A fitted model's guesses (not first-principles results).

Crystal; Symmetry; Functional; Result
CdCo₄O₈; R3̄m; ML-HSE06, on the structure from r2SCAN+U; electronic permittivity 6.31
BaCuSF (barium copper sulfur fluoride); Fddd; ML-r2SCAN meta-GGA; electronic permittivity 5.14
Tb₃Sc₈Ga₉B₄O₃₆; R32; ML-r2SCAN meta-GGA; electronic permittivity 3.90
Ag₂ZrSe₂S; C2/m; ML-r2SCAN meta-GGA; electronic permittivity by r2SCAN 9.0
Bi₂TeSe₆; C2/m; ML-r2SCAN and r2SCAN+rVV10; electronic permittivity 17.8
Ca2Ge2Sb3P; C2; ML-r2SCANh; electronic permittivity 11.6
MgCdTe2; P-4m2; ML-HSE06 hybrid DFT; electronic permittivity 5.95
Ti₆ZnGaO₁₂; P1̄; ML-r2SCAN+U and HSE06; electronic permittivity 5.06
Li₃AsO₄ (lithium arsenate); P2/c; ML-r2SCAN meta-GGA; electronic permittivity 3.07
Cs₂Sn₂Te₃; I2₁3; ML-r2SCAN meta-GGA; electronic permittivity 6.58
BaAu₂SnSe₃Te; P1; ML-r2SCAN and r2SCAN+rVV10; electronic permittivity 7.84
SrHgSiS₄; Pnn2; ML-r2SCAN meta-GGA; electronic permittivity by r2SCAN 5.33